Values estimated by a neural network (not simulated directly):

Cr4Cs2O13 in P21/c was studied in ML-DFT (r2SCAN), where its compression modulus equals 14.4 GPa.

In5Mn5NbSc12Zn in P2/m was studied in ML-DFT (r2SCAN), where its compression modulus equals 70 GPa.

Within ML-DFT (r2SCAN), CuGaPtY in P-4m2 is found to have a compression modulus of 116 GPa.

Ba2Y2Mn6Au2O17 in I-4m2 was studied in ML-r2SCAN+U, where its compression modulus equals 156 GPa.

Ba2Ga3Pt4Zr in P-4m2 was studied in ML-DFT (r2SCAN), where its compression modulus equals 91 GPa.

Cs4O9Re2 in P4/n was studied in ML-DFT (r2SCAN), where its compression modulus equals 21.6 GPa.

BiPSnSr2 in P21/m was studied in ML-r2SCAN+rVV10, where its compression modulus equals 32.0 GPa.

Within ML-r2SCAN+rVV10, AlSe9YZr3 in I4/mmm is found to have a compression modulus of 51.8 GPa.

GaNb3S10W2 in P3m1 was studied in ML-DFT (r2SCAN), where its compression modulus equals 43.1 GPa.

S6Sn2Sr2 in P21/c was studied in ML-DFT (r2SCAN), where its compression modulus equals 32.1 GPa.

Within ML-DFT (r2SCAN), CoCuSe4 in P21/c is found to have a compression modulus of 84 GPa.

Within ML-DFT (r2SCAN), BaCaO4Ti in P21/m is found to have a compression modulus of 58 GPa.